Estimated by a model fitted to DFT

Ge-I, P_Ge-Ni_i complex by estimated HSE06 -> binding energy (positive if they attract) (P_Ge(+1) + Ni_i(0) → P_Ge–Ni_i(+1)) 0.02 eV
bulk 2H-WSe2, In on the W sublattice with the Mn_i defect as its nearest neighbour by ML-estimated HSE06 -> binding energy (positive if they attract) (In_W(-1) + Mn_i(+2) → In_W–Mn_i(+1)) 1.94 eV
monoclinic ZrO2, complex of a Cu atom occupying a Zr site and Sr on the Zr site by ML-predicted HSE06 -> binding energy for all-neutral constituents 1.39 eV
zircon-type HfSiO4, N on O's site next to Ti on Hf's site by ML-HSE06 -> binding energy of the neutral pair 0.31 eV
low quartz (O2Si), oxygen-on-silicon antisite adjacent to an interstitial vanadium atom by surrogate HSE06 hybrid DFT (remark: shallow levels aren't counted) -> transition level below conduction band (+2/+1) 6.63 eV
wurtzite GaN in P63mc, Hf on Ga's site next to interstitial Li by surrogate HSE06 -> binding energy of the complex formed via Hf_Ga(+1) + Li_i(+1) → Hf_Ga–Li_i(+2) -0.39 eV
wurtzite ZnO, Nb in place of one Zn atom paired with an extra, interstitial O atom by surrogate HSE06 -> binding energy (positive if they attract) (Fermi level at the valence band's top) -0.28 eV
baddeleyite-type HfO2, I on the O site paired with a H_i interstitial by ML-HSE06 (remark: shallow levels aren't counted) -> position of the +6/+4 level above the VBM 0.21 eV